Surrogate-model predictions

| compound | method | remark | work of separation [J/m²] |
|---|---|---|---|
| Fm-3m Na2Se(110) on P42/mnm SnO2(100) | ML-r2SCAN+rVV10 | - | 0.96 |
| P6222 NbGe2(10-10) on Pm-3n Mo3Si(100) | ML-r2SCAN+rVV10 | - | 4.27 |
| Fm-3m Co2MnAl(100) on Pnma CaZrO3(010) | ML-r2SCAN+rVV10 | this method failed a lab check: work of separation | 2.12 |
| Pa (110) on top of LuPd (111) | ML-r2SCAN+rVV10 | - | 3.21 |
| KCl (100) on top of InAs (110) | ML-r2SCAN+rVV10 | - | 0.21 |
| CsCl (100) on top of bixbyite-type Pr$_{2}$O$_{3}$ (100) | ML-r2SCAN+rVV10 | - | 0.85 |
| Y$_{2}$BiO$_{2}$ (103) on top of WC (10-10) | ML-r2SCAN+rVV10 | - | 1.46 |
| Y$_{2}$C (0001) on top of NbAs (001) | ML-r2SCAN+rVV10 | - | 2.75 |
| Ta$_{2}$Ni (211) on top of Au (111) | ML-r2SCAN+rVV10 | - | 4.21 |
| P63mc CdS(11-20) on Fm-3m Xe(100) | ML-r2SCAN+rVV10 | - | 0.16 |
| Al (111) on top of baddeleyite-structured ZrO$_{2}$ (001) | ML-r2SCAN+rVV10 | this method failed a lab check: a work of adhesion's change between two substrates | 1.28 |
| SnSe (010) (Cmcm) on top of KSnAs (10-10) | ML-r2SCAN+rVV10 | - | 0.51 |
| HfB$_{2}$ (10-11) on top of ScNi$_{2}$ (111) | ML-r2SCAN+rVV10 | - | 4.16 |
| LaMg (111) on top of SiC$_{2}$N$_{4}$ (111) | ML-r2SCAN+rVV10 | this method failed a lab check: work of separation | 1.79 |
| Mo$_{5}$Ge$_{3}$ (101) on top of Hf$_{3}$Ge$_{2}$ (110) | ML-r2SCAN+rVV10 | - | 4.21 |
| LaZn (110) on top of MgAu (110) | ML-r2SCAN+rVV10 | - | 1.86 |